| compound | space group | system | theory | result |
|---|---|---|---|---|
| Hf8V | I4/mmm | - | ML-r2SCAN meta-GGA | permittivity at 633 nm (ε2) 17 |
| YbAl3(BiO3)4 | R32 | 300 K | ML-r2SCAN meta-GGA | four phonon percent of heat carrying phonons scattering 13 |
| Mg2PtF6 | P-31m | - | ML-r2SCAN meta-GGA | elastic constant (C13) 81 GPa |
| Sr2GeSe4 | Pnma | - | ML-r2SCAN+SOC | conduction spin splitting coefficient α 0.000 eV Å |